Estimates from a network trained on simulations (not first-principles results):

CaVGe2O6 (C2/c), neutral Vac_{O} defect, μ_O at the O-rich limit by ML-r2SCAN+U -> formation energy 3.79 eV
Ba4Al6SnAsPt8(1 0 0) slab (P2_1/m) by ML-RPBE -> O adsorption energy (RPBE) -1.03 eV
Tl3Mn2UO6 (C2/m) by ML-HSE06 -> predicted band gap 1.59 eV
Hf2ScGa6 (P6/mmm), Hf–Sc antisite pair, charge: 0 by ML-r2SCAN -> total energy change on exchanging the positions of two nearby atoms 0.25 eV